Estimates for ideal, clean interfaces

When rock-salt PaAs (100)/β-BeO2H2 (001) is calculated with ML-r2SCAN+rVV10 (remark: this method failed a lab check: work of separation), the work of separation W_sep is 0.72 J m-2.
When spinel ZnAl2S4 (100)/trigonal CdAs2O6 (10-12) is calculated with ML-r2SCAN+rVV10, the work of separation W_sep is 0.74 J m-2.
We ran ML-r2SCAN+rVV10 on cubic Ca (111)/fcc Ni (110) and found that its work of separation W_sep is 3.15 J m-2.
When cubic CoSi2 (111)/hexagonal NbB2 (0001) is calculated with ML-r2SCAN+rVV10, the work of separation W_sep is 4.76 J m-2.
When Fm-3m Al(100) on P63/mmc Zr(0001) is calculated with ML-r2SCAN+rVV10, the work of separation W_sep is 3.56 J m-2.
When cubic SrHg (100)/fcc Al (111) is calculated with ML-r2SCAN+rVV10, the work of separation W_sep is 1.47 J m-2.
When δ-Ni2Si (100)/trigonal CuScS2 (11-20) is calculated with ML-r2SCAN+rVV10 (remark: this method failed a lab check: work of separation), the work of separation W_sep is 1.67 J m-2.
We ran ML-r2SCAN+rVV10 on cubic LuMg (100)/hexagonal NiSb (10-11) and found that its work of separation W_sep is 3.57 J m-2.
When P63/mmc BaAgSb(10-12) on Pnma TlF3(010) is calculated with ML-r2SCAN+rVV10, the work of separation W_sep is 2.69 J m-2.
When hexagonal Ti2AlC (0001)/cubic Li3Sb (111) is calculated with ML-r2SCAN+rVV10 (remark: this method failed a lab check: work of separation), the work of separation W_sep is 1.62 J m-2.
We ran ML-r2SCAN+rVV10 on A15 Nb3Au (111)/D022 NbGa3 (001) and found that its work of separation W_sep is 3.41 J m-2.
When cubic ZnGa2O4 (100)/rhombohedral Ba2BiSbO6 (01-12) is calculated with ML-r2SCAN+rVV10, the work of separation W_sep is 1.92 J m-2.
When AlB2-type YSi2 (10-11)/rock-salt ThP (100) is calculated with ML-r2SCAN+rVV10, the work of separation W_sep is 1.22 J m-2.
We ran ML-r2SCAN+rVV10 on hexagonal Be (0001)/tetragonal Nb5Ge3 (211) and found that its work of separation W_sep is 3.39 J m-2.
When CsCl-type NdCd (111)/fcc Al (111) is calculated with ML-r2SCAN+rVV10, the work of separation W_sep is 2.1 J m-2.
When 1T-PtTe2 (0001)/cubic AcH2 (111) is calculated with ML-r2SCAN+rVV10, the work of separation W_sep is 1.63 J m-2.
When hexagonal AuSn (10-10)/cubic RbCl (100) is calculated with ML-r2SCAN+rVV10 (remark: this method failed a lab check: work of separation), the work of separation W_sep is 0.24 J m-2.
When Pm-3m TiTc(100) on Pnma Nb2C(201) is calculated with ML-r2SCAN+rVV10, the work of separation W_sep is 5.95 J m-2.
When orthorhombic LaCrO3 (100)/rhombohedral LaAlO3 (10-14) is calculated with ML-r2SCAN+rVV10, the work of separation W_sep is 3.61 J m-2.
When P63/mmc Ti3SiC2(10-12) on R-3m HgIn(10-14) is calculated with ML-r2SCAN+rVV10, the work of separation W_sep is 1.72 J m-2.
We ran ML-r2SCAN+rVV10 on Fm-3m DyH2(110) on Pm-3n Mo3Ge(100) and found that its work of separation W_sep is 2.64 J m-2.
When tetragonal La2Pd2O5 (100)/tetragonal SrMoO4 (101) is calculated with ML-r2SCAN+rVV10, the work of separation W_sep is 1.25 J m-2.
We ran ML-r2SCAN+rVV10 on A15 Nb3Au (110)/fluorite-type PtIn2 (110) and found that its work of separation W_sep is 3.18 J m-2.
We ran ML-r2SCAN+rVV10 on hexagonal SrPd5 (10-10)/orthorhombic Fe3C (010) and found that its work of separation W_sep is 4.33 J m-2.
When fcc Ac (111)/hexagonal PtSn (10-10) is calculated with ML-r2SCAN+rVV10, the work of separation W_sep is 2.28 J m-2.
We ran ML-r2SCAN+rVV10 on 1T-PtTe2 (0001)/hexagonal PbI2 (0001) [4H polytype] (remark: this method failed a lab check: work of separation) and found that its work of separation W_sep is 0.2 J m-2.
When a La (111)/Mo2B (101) stack is calculated with ML-r2SCAN+rVV10 (remark: this method has passed no lab check, and failed one on pairs that react), the work of separation W_sep is 3.21 J m-2.
We ran ML-r2SCAN+rVV10 on I41/amd LuVO4(100) on P43212 Y2Ge2O7(100) and found that its work of separation W_sep is 1.23 J m-2.
When tetragonal V3B2 (100)/cubic BaZrO3 (100) is calculated with ML-r2SCAN+rVV10 (remark: this method failed a lab check: work of separation), the work of separation W_sep is 2.66 J m-2.
We ran ML-r2SCAN+rVV10 on cubic LuPd (110)/orthorhombic GdAlO3 (001) (remark: this method failed a lab check: work of separation) and found that its work of separation W_sep is 1.7 J m-2.
When hexagonal MoTe2 (0001)/rhombohedral RbLuSe2 (10-14) is calculated with ML-r2SCAN+rVV10, the work of separation W_sep is 0.34 J m-2.
When orthorhombic ZrSi (001)/tetragonal Mn3Ga (001) is calculated with ML-r2SCAN+rVV10, the work of separation W_sep is 2.81 J m-2.